ML-r²SCAN gives HfSnGe2O7 [C2] (at 300 K) a phonon thermal conductivity of the isotopically pure crystal of 1.5 W m⁻¹ K⁻¹.